Rh₂Si₃O₉ [P6₃/m], neutral missing Si atom, μ_Si at the Si-rich limit / ML-r2SCAN / formation energy E_f 11.69 eV
Zn₀.₀₆₂₅Cd₀.₉₃₇₅S₀.₀₆₂₅Te₀.₉₃₇₅/Cd₀.₈₇₅Hg₀.₁₂₅Se₀.₁₈₇₅Te₀.₈₁₂₅ interface, coherently strained to (001)-oriented CdTe / ML-HSE06 + SOC (remark: this method failed a lab check) / conduction band offset of Cd₀.₈₇₅Hg₀.₁₂₅Se₀.₁₈₇₅Te₀.₈₁₂₅ with respect to Zn₀.₀₆₂₅Cd₀.₉₃₇₅S₀.₀₆₂₅Te₀.₉₃₇₅ -0.27 eV